Predictions of a model fitted to DFT for known or invented materials (not first-principles results)

Crystal	Functional	Remark	Result
NaHoS$_2$(0001)/LuNbO$_4$(010)	ML-r²SCAN+rVV10 with HSE06 band edges	4f levels left out	hole barrier from NaHoS$_2$ into LuNbO$_4$ 4.1 eV
Fm-3m LiCl(100) on R-3m NaLuS2(10-14)	ML-r²SCAN+rVV10 with HSE06 band edges	-	hole barrier from LiCl into NaLuS$_2$ -2.4 eV
MgSe(100)/Al$_5$C$_3$N(0001)	ML-r²SCAN+rVV10 with HSE06 band edges	-	hole barrier from MgSe into Al$_5$C$_3$N -0.4 eV
P212121 BaSiO3(001) on F-43m ZrCoBi(100)	ML-r²SCAN+rVV10 with HSE06 band edges	-	hole barrier from BaSiO$_3$ into ZrCoBi -3.8 eV
SiGe(110)/AgAlTe$_2$(110)	ML-r²SCAN+rVV10 with HSE06 band edges	-	hole barrier from SiGe into AgAlTe$_2$ 0.9 eV
SrHCl(001)/SiO$_2$(001) [P4$_1$2$_1$2]	ML-r²SCAN+rVV10 with HSE06 band edges	-	hole barrier from SrHCl into SiO$_2$ 2.5 eV
B(10$\bar{1}$1)/cubic ZrO$_2$(111)	ML-r²SCAN+rVV10 with HSE06 band edges	-	hole barrier from B into ZrO$_2$ 3.6 eV
Fm-3m BaSe(100) on Fd-3m C(100)	ML-r²SCAN+rVV10 with HSE06 band edges	-	hole barrier from BaSe into C -0.1 eV
R-3m MgCN2(01-12) on Pnma Ca2Si(001)	ML-r²SCAN+rVV10 with HSE06 band edges	-	hole barrier from MgCN$_2$ into Ca$_2$Si -3.6 eV
P4mm PbTiO3(100) on Pnma CaZrO3(010)	ML-r²SCAN+rVV10 with HSE06 band edges	-	hole barrier from PbTiO$_3$ into CaZrO$_3$ 1.3 eV
Th$_3$N$_4$(0001)/In$_2$O$_3$(100)	ML-r²SCAN+rVV10 with HSE06 band edges	-	hole barrier from Th$_3$N$_4$ into In$_2$O$_3$ 2.5 eV
AlAs(111)A/SnO$_2$(100)	ML-r²SCAN+rVV10 with HSE06 band edges	-	hole barrier from AlAs into SnO$_2$ 2.8 eV